A fitted model's guesses for materials that may not exist (not first-principles results):

ML-r²SCAN run on MgNb2N4 in No. 63, (010) slab, from the bulk band edges finished: electron affinity (EA) = 4.85 eV
ML-r²SCAN run on AlTiO3 in No. 62, (001) slab, from the bulk band edges finished: electron affinity (EA) = 2.71 eV
ML-r²SCAN run on Ra3Nb2O8 in No. 166, (0001) slab, from the bulk band edges finished: electron affinity (EA) = -0.31 eV
ML-r²SCAN run on NaY(SeO3)2 in No. 62, (001) slab, from the bulk band edges finished: electron affinity (EA) = 1.68 eV
ML-HSE06 run on Y3GdO7 in No. 2, (010) slab, from the bulk band edges finished: electron affinity (EA) = 0.50 eV
ML-r²SCAN+rVV10 run on LiHg2GaTe4 in No. 121, (110) slab, from the bulk band edges finished: electron affinity (EA) = 4.64 eV
ML-r²SCAN+rVV10 run on CdAl4As4Se in No. 44, (001) slab, from the bulk band edges finished: electron affinity (EA) = 3.16 eV
ML-r²SCAN run on TaZn2Bi3Se2O7 in No. 9, (010) slab, from the bulk band edges finished: electron affinity (EA) = 4.03 eV
ML-HSE06 run on HgSiN2 in No. 33, (010) slab, from the bulk band edges finished: electron affinity (EA) = 4.21 eV
ML-HSE06 run on SmSbS3 in No. 62, (001) slab, from the bulk band edges (remark: 4f levels left out) finished: electron affinity (EA) = 4.28 eV
ML-HSE06 run on RaB2O4 in No. 12, (110) slab, from the bulk band edges finished: electron affinity (EA) = 0.35 eV
ML-r²SCAN run on Sr2AuO3 in No. 63, (110) slab, from the bulk band edges finished: electron affinity (EA) = 1.65 eV